Surrogate-model predictions (not calculations).

[ML-r2SCAN+rVV10] thallium(0001) deposited on Hf-terminated orthorhombic perovskite-type strontium hafnate (101) (remark: this method failed a lab check): Young contact angle θY = 68 °
[ML-r2SCAN+rVV10] antimony(0001) deposited on cubic perovskite-type SrVO₃(110) (remark: this method failed a lab check): Young contact angle θY = 73 °